Estimates, from a fitted model

ML-estimated band gap [eV]
Al32Fe6Se21: 1.14
Ni3LaNaS5: 0.68
Y0.03SrSc1.97S4: 2.44
Y1.2Lu1.8O4Cl: 5.68
ZnNdRbTe3: 1.74
InTb4SbS9: 2.06
HgEuAsSe4: 1.58
GeAsSe3: 1.65
Sr0.7Ba0.3Te: 3.32
Cd0.25Hg0.75Te: 0.13
BiCu2FeVO5: 1.21
Cs2Sn2Hg3S8: 2.60
AlNaSe2O6: 5.68
PrCr0.95Rh0.05O3: 2.78
Sb4Pd2S5 (space group Pnma): 1.14
In0.39Ga1.61O3: 4.29
K0.95Na0.05AsH2O2 (space group C2/c): 4.23
KB0.5Tb0.5Se4: 2.10
Ca2.4Ba0.6SnTe4: 1.53
Sr2SbO4 (space group I4/mmm): 2.37
K2BaGe1.99Si0.01Se6: 2.30
Ga1.91Cu0.09S2.95: 2.64
Ta2Tm2CaSr9O18: 4.70
Tl2ZnGeS2.26Te1.74: 1.26